Estimates, from a fitted model

For each compound: ML-estimated energy gap [eV]; ML-estimated volume per atom [Å³/atom]; ML-estimated melting temperature T_m [K]; ML-estimated Young's modulus [GPa]; ML-estimated Vickers hardness [gigapascals]
EuAgF3, 2.7 15.81 1200 57 2.12
BiSCl0.93I0.07, 1.8 25.8 810 36.4 0.87
indium monoxide (InO), 1.7 17.51 1600 77 4.64
FeBi(SO3)3, 2.6 13.85 820 57 3.27
Cu2ZnSn0.53Ge0.47Se4, 1.1 22.4 1100 70 2.65
Mn2WO4, 2.4 11.92 1700 119 6.2
Gd0.91Eu0.09H3O3, 5.6 9.01 960 80 3.68
Bi2HIO2, 1.8 20.5 810 43.8 1.59
Bi2Mn(SeO)2, 0.76 20.4 1100 58 1.79
CrSnTe3, 0.20 28.8 1000 41.0 1.80
Bi14S0.3Mo4.7O36, 2.8 14.82 1200 79 3.09
AgIn2Se3Br0.92I0.08 (Fd-3m), 1.5 27.9 1000 32.5 1.30
NaTa3(SO6)2, 4.0 13.87 1300 97 5.5
Sc0.03Ga0.97N, 3.4 11.64 2300 260 15.6
Cu2Sn0.42Si0.58S3, 1.6 18.70 1200 80 3.29
Zn0.9Mn0.1Te, 2.3 28.2 1300 56 1.40